ML-r2SCAN gives rhombohedral Sn3PtFe2 [R-3m] an estimated E_gap of 0.00 eV.
ML-r2SCAN gives orthorhombic NaClO3 [Imm2] a shear elastic modulus of 13.5 GPa.
ML-HSE06 with spin–orbit coupling predicts that GaAs/In0.3125Al0.6875As0.3125P0.6875, coherently strained to (001)-oriented GaAs0.8125Sb0.1875 (remark: this method failed a lab check) has a valence band discontinuity ΔEv (positive if higher in GaAs) of 0.64 eV.
ML-HSE06 gives amorphous Mg56Si44 oxynitride with 38% N (remark: a learned potential made the glass) an estimated bandgap with tail states of 3.93 eV.